Calculated results with some random noise added

Calculations on migration of interstitial He in GaP (F-43m) (zinc-blende, charge 0) with approximate r2SCAN yield an activation energy for migration (in all three dimensions) of 0.78 eV.
With approximate r2SCAN, we obtain for Fe in interstitial configuration [+2] in MgO (Fm-3m) (rock-salt, unpaired electrons: 4) a migration barrier (in all three dimensions) of 0.39 eV.
Calculations on Ga migration by the interstitial mechanism in CaF2 (Fm-3m) (fluorite-type, charge +1) with approximate HSE06 yield a long-range migration barrier (in all three dimensions) of 1.67 eV.
Calculations on mobile interstitial N with charge +1 in zinc-blende ZnSe (unpaired electrons: 2) with approximate r2SCAN (remark: If the spin changes on the way, to 0 unpaired electrons, the barrier in r2SCAN could be as low as 0.99 eV; If the spin changes on the way, to 0 unpaired electrons, the barrier in HSE06 could be as low as 1.06 eV; In r2SCAN, in the smaller cell, this record's own spin lies at only 0.99 eV at the highest saddle of the path with 0 unpaired electrons) yield a migration barrier (in all three dimensions) of 1.64 eV.
With approximate r2SCAN, we obtain for Mg on interstitial sites in charge state +2 in hexagonal La2O3 (remark: The lowest form's or the saddle's largest moves, in the smaller cell and then in HSE06, add up to over 0.8 Å, so HSE06's value is less sure) a long-range migration barrier (within the (0 0 1) plane) of 1.39 eV.
With approximate HSE06, we obtain for In migration by the interstitial mechanism in SnO (P4/nmm) (tetragonal, charge +1) an activation energy for migration (within the (0 0 1) plane) of 0.73 eV.
With approximate HSE06, we obtain for H atom at an interstitial site with charge +1 in rutile SnO2 a rate-limiting migration barrier (along [0 0 1]) of 0.98 eV.
Calculations on Cl_i [-1] in quartz-type GeO2 with approximate r2SCAN yield a hopping barrier for long-range diffusion (along [0 0 1]) of 0 eV.
Calculations on the interstitial Ru atom in the +2 charge state in GaAs (F-43m) (zinc-blende) with approximate HSE06 (remark: At the highest saddle the closed shell isn't the lowest electronic state; If the spin changes on the way, to 2 unpaired electrons, the barrier in r2SCAN in the smaller cell could be as low as 1.29 eV; If the spin changes on the way, to 4 unpaired electrons, the barrier in r2SCAN in the smaller cell could be as low as 1.36 eV) yield a hopping barrier for long-range diffusion (in all three dimensions) of 1.61 eV.
With approximate r2SCAN, we obtain for mobile interstitial Ni, q = +2 in GaN (P63mc) (wurtzite, unpaired electrons: 2) a kinetic barrier to long-range diffusion (within the (0 0 1) plane) of 1.89 eV.